formula	method	remark	n-SBH [eV]
β-Ga2O3(-201) contacted by NbB	ML-r²SCAN with HSE06 band edges	this method failed a lab check	-0.07
LuSi on diamond(110)	ML-r²SCAN with HSE06 band edges	this method failed a lab check	4.29